Output of a DFT surrogate for real and hypothetical materials (not calculations).

compound	symmetry	case	functional	remark	result
interface between a-Zn0.9Al0.1O1.05 and SiGe3	-	-	ML-r2SCAN with hybrid band edges	a learned potential made the glass; this method failed a lab check	electron barrier -0.1 eV
Si4H2O3Br2	P-1	-	ML-r2SCAN+rVV10	-	predicted band gap 3.4 eV
Y3Nb3Fe4Ni22Ir2	P4/mmm, no. 123	-	ML-r²SCAN	-	shear modulus 83 GPa
hexagonal BaAgSb(0001) on top of orthorhombic Ca3GeO(121)	-	-	ML-r2SCAN+rVV10	this method failed a lab check	work of separation 1.3 J/m²
rhombohedral GeTe(11-20) on top of kesterite Cu2ZnSnS4(001), fit 3	-	-	ML-r2SCAN+rVV10	this method failed a lab check	work of separation 0.7 J/m²
MgPaF4	P1	-	ML-r2SCAN+U	-	bulk modulus 76 GPa
Td-WTe2(001)/cubic CaS(100) stack	-	-	ML-r2SCAN+rVV10 with HSE06 band edges	this method failed a lab check	electron barrier 2.5 eV
C11H9N3	Pbcm, no. 57	-	ML-r2SCAN+rVV10	-	predicted band gap 2.6 eV
Mg6Ru16Si7	Fm-3m, no. 225	-	ML-r²SCAN	-	shear modulus 71 GPa
β-Ga2O3(-201) covered by IrGa	-	-	ML-r²SCAN	-	interface energy 1.0 J/m²
TbCoSi	Pnma, no. 62	Si and Tb on each other's sites, charge: 0	ML-r²SCAN	-	energy to exchange two nearby atoms 3.9 eV
W	Im-3m	dilute Sn solute	ML-r²SCAN	-	heat of solution from its element 1.8 eV
LuAgV2Te4	P2_1/m, no. 11	-	ML-r²SCAN	without LO-TO splitting	top optical phonon 215 cm⁻¹
LiPd3O4	Pm-3n, no. 223	neutral missing oxygen atom, at the O-rich extreme	ML-r²SCAN	-	defect formation energy 2.6 eV
InZr on amorphous Al2O3	-	-	ML-r²SCAN	a learned potential made the glass	unrelaxed work of separation 1.1 J/m²
Na2S2O7	Imma, no. 74	temp. 300 K	ML-r²SCAN	-	isotopically pure lattice thermal conductivity 1.2 W/(m K)
stannite Cu2CdSnTe4(101) with a zircon-type ZrSiO4(100) overlayer	-	-	ML-r2SCAN+rVV10 with HSE06 band edges	-	valence offset (film less substrate) -4.1 eV
junction between In0.75Al0.1875Ga0.0625Sb and InxAl1−xSb (x = 0.875) grown on InSb(001)	-	-	ML-HSE06 with spin–orbit coupling	this method failed a lab check	electron barrier from the first layer into the second 0.0 eV
Mg2ZrVNi2Br14	P2/m, no. 10	-	ML-r2SCAN+U+rVV10	-	hole mass 14 m_e
YZrCo8B2	Cmmm, no. 65	Y and Zr on each other's sites, charge: 0	ML-r²SCAN	-	energy to exchange two nearby atoms 0.0 eV
Cr2TaB6(11-26) slab	P6/mmm, no. 191	-	ML-r²SCAN	-	work function 4.6 eV
LaScO3	Ibca, no. 73	scandium self-interstitial	ML-r2SCAN with HSE06 band edges	further charges may be stable	transition level above valence band (+1/0) 4.5 eV
CsNi3Pd4	R-3m, no. 166	-	ML-r2SCAN+rVV10	-	bulk modulus 60 GPa
Fe2CuGe2 on 3C-SiC(001)	-	-	ML-r2SCAN with HSE06 band edges	this method failed a lab check	electron barrier 0.4 eV